Estimates, from a fitted model

ML-estimated energy gap [eV]:
Cd0.86Ga0.14O 2.51
Er3YS6 2.30
Cu4 Gd1 S6 Tl3 1.13
Ge<sub>0.52</sub>Pb<sub>0.48</sub>Te 0.48
CsGa2 0.61
orthorhombic ordered Hf<sub>0.5</sub>Ti<sub>0.5</sub>S<sub>2</sub> (space group Pbcn, No. 60) 0.87
Sn2Bi1.92Sb0.08Te5 0.29
H<sub>8</sub>SbC<sub>6</sub>O<sub>2</sub>F<sub>2</sub> 4.02